Machine-learning estimates, not calculations

m-hafnium(IV) oxide, N-Se pair (NO–SeO)
functional: ML-predicted HSE
binding energy (positive if they attract) (Fermi level at the conduction band's bottom): 0.09 eV

4H-carborundum, C-vacancy-assisted migration of C-site Zn, -4 charge state
functional: surrogate r²SCAN
migration barrier: 4.12 eV